* CaZnP4O12 [#15]: ML-r2SCAN+U shifted to the HSE06 gap real part of the complex refractive index at 589 nm 1.61
* CsAcS2 [#166]: ML-r2SCAN+rVV10 shifted to the HSE06 gap real part of the complex refractive index at 589 nm 2.15
* NaK5F6 [C2/m]: ML-r2SCAN shifted to the HSE06 gap real part of the complex refractive index at 589 nm 1.39
* C26H26Br2Y4O2 [#2]: ML-r2SCAN+rVV10 shifted to the HSE06 gap real part of the complex refractive index at 589 nm 1.89
* PrSi6N9 [Cmcm]: ML-r2SCAN shifted to the HSE06 gap real part of the complex refractive index at 589 nm 2.11
* CoIn2GaO6 [#146]: ML-r2SCAN+U shifted to the HSE06 gap real part of the complex refractive index at 589 nm 2.20
* CsLiAg2F4 [I222]: ML-r2SCAN+rVV10 shifted to the HSE06 gap real part of the complex refractive index at 589 nm 1.68
* Na3PaBe2S6 [#12]: ML-r2SCAN+rVV10 shifted to the HSE06 gap real part of the complex refractive index at 589 nm 2.33
* LuWN3 [Ama2]: ML-r2SCAN shifted to the HSE06 gap real part of the complex refractive index at 589 nm 2.81
* K4Zn5Ge3Te10 [#4]: ML-r2SCAN+rVV10 shifted to the HSE06 gap real part of the complex refractive index at 589 nm 3.34
* Fr2K6Pa2Ge4Te13 [#12]: ML-r2SCAN+rVV10 shifted to the HSE06 gap real part of the complex refractive index at 589 nm 3.28
* ZnAg2S2Cl2O13 [#14]: ML-r2SCAN shifted to the HSE06 gap real part of the complex refractive index at 589 nm 1.70